Values estimated by a neural network for real and hypothetical materials (not first-principles results).

Ni2 O8 Si3 [C2/c] (T = 300 K) was studied in ML-r2SCAN+U, where its volumetric heat capacity at constant volume equals 2.39 MJ/(m³ K).